Task: estimate the ML-r²SCAN result for ZrRhSb [#194].
Answer: mean linear thermal expansion at 300 K 11.0 ppm/K

Task: estimate the ML-r²SCAN result for RbY2AsTe2 [#194].
Answer: mean linear thermal expansion at 300 K 14.1 ppm/K

Task: estimate the ML-r2SCAN, quasi-harmonic to first order result for Ti2In2C [R-3m].
Answer: mean linear thermal expansion at 300 K by r2SCAN 9.8 10⁻⁶/K

Task: estimate the ML-r2SCAN, quasi-harmonic to first order result for Sr3LaScN4 [#8].
Answer: mean linear thermal expansion at 300 K by r2SCAN 9.4 10⁻⁶/K

Q: What does ML-r2SCAN+rVV10, quasi-harmonic to first order give for Sr2O(PoO3)(PoO4) [#15]?
A: The mean linear thermal expansion at 300 K by r2SCAN is 13.5 10⁻⁶/K.

Q: What does ML-r²SCAN give for LaYMgZn [P4mm]?
A: The mean linear thermal expansion at 300 K is 13.6 ppm/K.

Q: What does ML-r2SCAN, quasi-harmonic to first order give for CaCN2 (calcium carbodiimide) [#217]?
A: The mean linear thermal expansion at 300 K by r2SCAN is 10.4 10⁻⁶/K.

Q: What does ML-r2SCAN, quasi-harmonic to first order give for IrTa3B8 [#191]?
A: The mean linear thermal expansion at 300 K by r2SCAN is 6.8 10⁻⁶/K.

Q: What does ML-r²SCAN give for Y14ScGa12Rh4 [#167]?
A: The mean linear thermal expansion at 300 K is 12.3 ppm/K.

Task: estimate the ML-r2SCAN, quasi-harmonic to first order result for SrBeSiO(BO3)2 [#146].
Answer: mean linear thermal expansion at 300 K by r2SCAN 4.5 10⁻⁶/K

Q: What does ML-r²SCAN give for GdNi3 [#166]?
A: The mean linear thermal expansion at 300 K is 11.2 ppm/K.

Q: What does ML-r2SCAN, quasi-harmonic to first order give for Mg10Si2O19 [#6]?
A: The mean linear thermal expansion at 300 K by r2SCAN is 7.5 10⁻⁶/K.

Task: estimate the ML-r2SCAN, quasi-harmonic to first order result for Mg4Zn3O7 [I41/amd].
Answer: mean linear thermal expansion at 300 K by r2SCAN 11.2 10⁻⁶/K

Q: What does ML-r2SCAN+rVV10 give for Be3Al6Sn3P4N8 [I-4]?
A: The mean linear thermal expansion at 300 K is 4.0 ppm/K.

Q: What does ML-r2SCAN, quasi-harmonic to first order give for Ba3LaMgZn3Ge5 [#115]?
A: The mean linear thermal expansion at 300 K by r2SCAN is 15.7 10⁻⁶/K.

Task: estimate the ML-r²SCAN result for BaSrPdO4 [#107].
Answer: mean linear thermal expansion at 300 K 12.3 ppm/K

Task: estimate the ML-r2SCAN, quasi-harmonic to first order result for TiB2N2 [P4/mmm].
Answer: mean linear thermal expansion at 300 K by r2SCAN 6.8 10⁻⁶/K

Task: estimate the ML-r²SCAN result for CaZrSi [#140].
Answer: mean linear thermal expansion at 300 K 10.4 ppm/K

Q: What does ML-r2SCAN, quasi-harmonic to first order give for Pd3Cu3Sn2 [#187]?
A: The mean linear thermal expansion at 300 K by r2SCAN is 17.8 10⁻⁶/K.

Q: What does ML-r2SCAN, quasi-harmonic to first order give for BeAl2S4 [I-4]?
A: The mean linear thermal expansion at 300 K by r2SCAN is 6.6 10⁻⁶/K.

Task: estimate the ML-r²SCAN result for NaSO2 [#13].
Answer: mean linear thermal expansion at 300 K 29.4 ppm/K

Q: What does ML-r²SCAN give for CuSc2TeO6 [#136]?
A: The mean linear thermal expansion at 300 K is 8.0 ppm/K.

Q: What does ML-r2SCAN, quasi-harmonic to first order give for Rb2O3 (rubidium sesquioxide) [#9]?
A: The mean linear thermal expansion at 300 K by r2SCAN is 33.1 10⁻⁶/K.

Task: estimate the ML-r²SCAN result for ordered Ba3ZnTe1.6S2.4 [#2].
Answer: mean linear thermal expansion at 300 K 14.5 ppm/K